{"compound": "junction between Al0.625Ga0.375As0.5P0.5 and GaAs on a (110) GaAs substrate", "method": "ML-HSE06 + spin-orbit coupling", "remark": "this method failed a lab check", "hole barrier from the first layer into the second [eV]": -0.53}
{"compound": "junction between Si1−xGex (x = 0.96875) and GaAs0.1875P0.4375Sb0.375 on a (001) GaAs0.125P0.875 substrate", "method": "ML-HSE06 + spin-orbit coupling", "remark": "this method failed a lab check", "hole barrier from the first layer into the second [eV]": 0.20}
{"compound": "junction between Si1−xGex (x = 0.5625) and Sn on a (001) Si0.8125Ge0.1875 substrate", "method": "ML-HSE06 + spin-orbit coupling", "remark": "this method failed a lab check", "hole barrier from the first layer into the second [eV]": -0.55}
{"compound": "junction between Si1−xGex (x = 0.125) and Si1−xGex (x = 0.3125) on a (110) ZnSe substrate", "method": "ML-HSE06 + spin-orbit coupling", "remark": "this method failed a lab check", "hole barrier from the first layer into the second [eV]": -0.10}
{"compound": "junction between InxGa1−xAs (x = 0.625) and InxAl1−xAs (x = 0.3125) on a (001) InP substrate", "method": "ML-HSE06 + spin-orbit coupling", "remark": "this method failed a lab check", "hole barrier from the first layer into the second [eV]": 0.32}
{"compound": "In0.3125Al0.6875As/Al0.0625Ga0.9375As on InP(001)", "method": "ML-HSE06 + spin-orbit coupling", "remark": "this method failed a lab check", "hole barrier from the first layer into the second [eV]": -0.45}
{"compound": "junction between AlxGa1−xN (x = 0.875) and InxAl1−xN (x = 0.25) on a (0001) Mg0.0625Zn0.9375O substrate", "method": "ML-HSE06 + spin-orbit coupling", "remark": "this method failed a lab check", "hole barrier from the first layer into the second [eV]": -0.16}
{"compound": "junction between InxAl1−xAs (x = 0.25) and InxAl1−xAs (x = 0.375) on a (001) InSb substrate", "method": "ML-HSE06 + spin-orbit coupling", "remark": "this method failed a lab check", "hole barrier from the first layer into the second [eV]": -0.01}